Throughout this document, values are a machine-learned model's estimates of what the named functional would produce, not calculations or measurements. Some random noise has been added.

For an extra Ta atom between lattice sites at the junction of W and SiGe(110) (remark: an idealized interface), the minimum segregation energy (interface minus semiconductor interior, at the most favourable site) at the estimated r2SCAN level of theory is -2.84 eV.
Applied to a film of CoAl(110) on B-ended aluminium diboride-type ScB2(0001) with 14.1 atoms/nm² of B at the interface (remark: this method has passed no lab check, and failed one on pairs that react), estimated r2SCAN+rVV10 gives the relaxed separation energy per unit area as about 3.6 J/m2.
[estimated r2SCAN+rVV10] The impurity-modified work of separation for a film of In(101) on BaF2(111) (fluorite structure) with Ti at a dose of 1.1e15 cm^-2 at the interface (remark: this method failed a lab check: a work of adhesion's change between two substrates) is 1.1 J/m².
With exchange and correlation described by estimated HSE06, the binding energy for a vacancy on the C sublattice directly beside one Mn atom in place of a host Si atom in SiC (F-43m) (remark: all defects neutral) is about 2.7 eV.
Method: estimated HSE06; property: interstitial detachment energy (cost of moving the added interstitial far from the cluster, all species neutral); structure: the complex formed when the Pt interstitial joins a cluster of one P substituted next to a vacancy in germanium; value: about 3.95 eV.
The estimated r2SCAN+rVV10 result for the relaxed adhesion energy (work per area to split the interface, minimized over which surface keeps the impurity) of Au(111) deposited over 1/4 ML of Zr on SiC(110) (zinc blende structure) (remark: this method failed its lab check) is 2.3 J/m2.
For the nearest-neighbour pair of the H-on-O substitution and Ru substituting for Sc in bixbyite Sc2O3, the pair dissociation energy (energy needed to split the neutral pair into isolated neutral defects) at the estimated HSE06 level of theory is 0.72 eV.
Estimated HSE06 puts the binding energy (neutral pair relative to its separate neutral parts, positive if bound) for C at an interstitial site and a substitutional Pd atom in adjacent positions in the Ge (Fd-3m) lattice at 1.40 eV.
Estimated r2SCAN relaxed separation energy per unit area for a layer of Ag(111) on a substrate of tetragonal zirconia-type ZrO2(001) with B impurities at 8.5e14 cm⁻² sandwiched between them (remark: not checked against measurements): 0.6 J/m2.
Density functional theory with estimated HSE06 puts the defect-defect binding energy for interstitial Fe and the S_i defect on neighbouring sites in rutile TiO2 (remark: all defects neutral) at 1.22 eV.
